According to ML-r2SCAN+rVV10, Pd2ZrBe3 (P21/m, no. 11) has an intraband plasma frequency of 3.86 eV.
At the ML-r2SCAN level, Sc5Pd2 (C2/c) shows an intraband plasma frequency of 1.65 eV.
At the ML-r2SCAN level, LaRuAg5 (I212121, no. 24) shows an intraband plasma frequency of 3.16 eV.
At the ML-r2SCAN level, WMn4Ga (F-43m) shows an intraband plasma frequency of 2.63 eV.